Machine-learning estimates for materials that may not exist

With ML-r2SCAN, we obtain for RbFrIrF$_{6}$ (space group P312) a calculated density of 4.95 g/cm^3.

With ML-r2SCAN, we obtain for MoSi$_{2}$CN$_{3}$ (space group Pnma) a calculated density of 4.12 g/cm^3.